At the ML-DFT (r2SCAN) level, Ni9Fe12Sc5P13 [I-4m2] shows an ω_p of 1.52 eV.
At the ML-DFT (r2SCAN) level, CoHf3N [Cmcm] shows an ω_p of 2.57 eV.
According to ML-DFT (r2SCAN), TaRhIrZn [I-4m2] has an ω_p of 5.30 eV.
At the ML-DFT (r2SCAN) level, Rh3PdCuMgY13 [P-1] shows an ω_p of 1.62 eV.